Calculated results with some random noise added

approximate hybrid DFT (HSE06) run on 4H-SiC, carbon–silicon divacancy (V_C–V_Si) (remark: v_Si can rearrange into a lower defect) finished: binding energy (positive if they attract) (v_C(0) + v_Si(-1) → v_C–v_Si(-1)) = 3.55 eV
approximate hybrid DFT (HSE06) run on wurtzite AlN, B–vacancy defect pair (B_Al–V_Al) (remark: B_Al–v_Al can rearrange into a lower defect) finished: transition level above valence band (+1/0) = 1.25 eV
approximate hybrid DFT (HSE06) run on zinc telluride ZnTe (F-43m), zinc divacancy (V_Zn–V_Zn) (remark: the host may rearrange around v_Zn–v_Zn(0); v_Zn–v_Zn can rearrange into a lower defect) finished: binding energy (positive if they attract) (v_Zn(0) + v_Zn(0) → v_Zn–v_Zn(0)) = 1.05 eV
approximate hybrid DFT (HSE06) run on ordered Hf0.5Zr0.5O2 (Pc), Al–Si defect pair (Al_Zr–Si_Hf), long-range-ordered alloy (remark: some electrons of Al_Zr–Si_Hf(-2) may be the host's own; some electrons of Al_Zr–Si_Hf(-3) may be the host's own) finished: transition level above valence band (-2/-3) = 5.07 eV